Surrogate-model predictions

surrogate HSE06 run on As1 Ga1, defect pair of a silicon atom occupying an arsenic lattice site and an indium atom occupying a gallium lattice site finished: binding energy of the complex ((In_Ga–Si_As)¹⁻ from In_Ga⁰ + Si_As¹⁻, isolated defects minus complex) = -0.04 eV
surrogate HSE06 run on 4H-SiC (space group P6₃mc, no. 186), defect pair of the fluorine interstitial and an aluminum atom occupying a silicon lattice site (remark: shallow levels aren't counted) finished: (0/2-) level relative to the valence band maximum = 1.59 eV
estimated HSE06 run on zircon-type ZrSiO₄ (space group I4₁/amd, no. 141), rhenium hopping between interstitial positions, q=+2 finished: migration barrier = 1.23 eV
ML-HSE06 run on hexagonal La₂O₃, defect pair of interstitial oxygen and the manganese interstitial finished: binding energy of the complex ((Mnᵢ–Oᵢ)⁴⁺ from Mnᵢ⁴⁺ + Oᵢ⁰, isolated defects minus complex) = 0.24 eV
ML-r²SCAN run on GeO2 (space group P42/mnm), Be migration by the vacancy mechanism, rutile, on Ge's site, paired with a vacancy of Ge, charge -6 finished: migration barrier = 2.27 eV
estimated HSE06 run on Al1 N1, defect pair of an aluminum-site vacancy and a tin atom occupying an aluminum lattice site (remark: shallow levels aren't counted) finished: (2+/1+) level relative to the valence band maximum = 0.22 eV
ML-HSE06 run on cubic Y2O3 (space group Ia-3), Hf on Y's site next to Te on O's site finished: binding energy of the complex ((Hf_Y–Te_O)¹⁻ from Hf_Y¹⁻ + Te_O⁰, isolated defects minus complex) = 1.14 eV
estimated HSE06 run on ordered Hf₀.₅Zr₀.₅O₂ (space group Pc, no. 7), defect pair of a bromine atom occupying an oxygen lattice site and an aluminum atom occupying a hafnium lattice site, alloy with ordered site occupancy finished: binding energy of the complex ((Al_Hf–Br_O)²⁺ from Al_Hf⁰ + Br_O²⁺, isolated defects minus complex) = 1.82 eV
estimated HSE06 run on monoclinic ZrO₂ (space group P2₁/c, no. 14), defect pair of a lithium atom occupying a zirconium lattice site and a carbon atom occupying an oxygen lattice site finished: binding energy of the complex (Fermi level in the middle of the gap, isolated defects minus complex) = 4.47 eV
ML-predicted HSE06 run on Ga1 In1 O4 Zn1 (space group P2/m, no. 10), defect pair of a zirconium atom occupying a gallium lattice site and a zinc-on-gallium antisite, alloy with ordered site occupancy finished: binding energy of the complex ((Zn_Ga–Zr_Ga)¹⁺ from Zn_Ga⁰ + Zr_Ga¹⁺, isolated defects minus complex) = 0.16 eV
ML-HSE06 run on 2H-WS2 (space group P63/mmc), Se on S's site next to Y on W's site (remark: shallow levels aren't counted) finished: (1-/2-) level relative to the valence band maximum = 0.74 eV
estimated r²SCAN run on Se1 Zn1, vacancy-assisted diffusion of substitutional iodine on selenium sites, q=+3 finished: migration barrier = 1.75 eV
ML-predicted HSE06 run on monoclinic Ga₂O₃, defect pair of a zirconium atom occupying a gallium lattice site and a tellurium atom occupying an oxygen lattice site (remark: shallow levels aren't counted) finished: (3+/1+) level relative to the valence band maximum = 1.32 eV
ML-predicted HSE06 run on Ge, defect pair of the chromium interstitial and a substitutional calcium impurity (remark: shallow levels aren't counted) finished: (0/1-) level's depth below the conduction band minimum = 0.03 eV
ML-HSE06 run on α-Al₂O₃ (space group R3̄c, no. 167), defect pair of a magnesium atom occupying an aluminum lattice site and an arsenic atom occupying an aluminum lattice site finished: binding energy of the complex (Fermi level at the conduction band minimum, isolated defects minus complex) = -0.67 eV
ML-estimated r²SCAN run on rhombohedral LaAlO₃ (space group R3̄c, no. 167), boron hopping between interstitial positions, q=-1 finished: migration barrier = 1.78 eV